{"compound": "Ce1 F4 Na1", "space_group": "I4_1/amd", "method": "ML-r²SCAN+U, with HSE06's ε∞", "static k value": 9.2}
{"compound": "Nb1 O4 Pu1", "space_group": "C2/c", "method": "ML-r²SCAN, with HSE06's ε∞", "static k value": 23.9}
{"compound": "Ag4 F7 Rh1", "space_group": "F-43m", "method": "ML-r2SCAN", "static k value": 8.7}
{"compound": "Cu1 O6 Sr5", "space_group": "C2/m", "method": "ML-r²SCAN and HSE06", "static k value": 20.7}
{"compound": "Co1 Cu1 Sn2 Zr2", "space_group": "P-42_1m", "method": "ML-r2SCAN", "static k value": 28.3}
{"compound": "Cu2 O5 Zr2", "space_group": "P-1", "method": "ML-r2SCAN", "static k value": 16.4}
{"compound": "aluminum arsenate", "space_group": "Cmmm", "method": "ML-r2SCAN", "static k value": 11.8}
{"compound": "PtRuCl6", "space_group": "R-3", "method": "ML-r²SCAN and HSE06", "static k value": 6.50}
{"compound": "Cl1 Co2 F7 Sr2", "space_group": "P2_1/m", "method": "ML-r²SCAN+U and HSE06", "static k value": 9.3}
{"compound": "Ga2 O5 Sr2", "space_group": "Pmm2", "method": "ML-r2SCAN", "static k value": 13.8}
{"compound": "Ni2 O6 Zr1", "space_group": "Cm", "method": "ML-r²SCAN+U and HSE06", "static k value": 15.8}
{"compound": "Ba1 Bi2 O6", "space_group": "P-62m", "method": "ML-r2SCAN", "static k value": 11.9}
{"compound": "Cr1 Ga2 O12 P3", "space_group": "C2", "method": "ML-r²SCAN+U and HSE06", "static k value": 5.97}
{"compound": "Mg3 S4 Zn1", "space_group": "P-43m", "method": "ML-r²SCAN and r²SCAN+rVV10", "static k value": 6.7}
{"compound": "rutile-type calcium chloride", "method": "ML-r²SCAN0", "static k value": 5.70}
{"compound": "Ag2 Ca1 F2 O1 Sr1 Te1", "space_group": "P1", "method": "ML-r2SCAN", "static k value": 14.9}
{"compound": "Mo1 O6 Sn2", "space_group": "Aea2", "method": "ML-HSE06", "static k value": 16.8}
{"compound": "Hg1 O4 Si2", "space_group": "F-43m", "method": "ML-r2SCAN", "static k value": 7.2}
{"compound": "Mg1 Mo2 O4", "space_group": "Fd-3m", "method": "ML-PBEsol+U", "static k value": 9.5}
{"compound": "Ni4Ta2O9", "space_group": "P-3c1", "method": "ML-r²SCANh", "static k value": 13.1}
{"compound": "YSF", "space_group": "Pnma", "method": "ML-r2SCAN", "static k value": 12.9}
{"compound": "Cl2 Fe2 O1", "space_group": "Fddd", "method": "ML-r²SCAN+U and PBEsol+U", "static k value": 9.5}
{"compound": "Cs1 Li1 O4 Se1", "space_group": "P31c", "method": "ML-r2SCAN", "static k value": 5.65}
{"compound": "C3H12N12O3", "space_group": "P-1", "method": "ML-PBEsol", "static k value": 4.47}
{"compound": "Li3 Pa1 S4", "space_group": "P2/c", "method": "ML-r²SCAN and r²SCAN+rVV10", "static k value": 19.4}
{"compound": "B3 Ba3 Be3 F4 Na1 O9", "space_group": "P-1", "method": "ML-r2SCAN", "static k value": 8.8}
{"compound": "Ac3 Au4 In1 S4 Se4", "space_group": "I-4", "method": "ML-r²SCAN and r²SCAN+rVV10", "static k value": 16.2}
{"compound": "Ba1 Hf1 Nb2 O8", "space_group": "C2/m", "method": "ML-r2SCAN", "static k value": 13.1}
{"compound": "Sr2CaMg15As8P4", "space_group": "C2/c", "method": "ML-r2SCAN", "static k value": 18.7}
{"compound": "C16H15BrCl3NO2", "space_group": "P-1", "method": "ML-r²SCAN and r²SCAN+rVV10", "static k value": 3.90}
{"compound": "Sr2Sc2O5", "space_group": "Ima2", "method": "ML-r2SCAN", "static k value": 16.5}
{"compound": "N4 Sn1 V1", "space_group": "I4_1md", "method": "ML-r²SCAN+U, with HSE06's ε∞", "static k value": 51.4}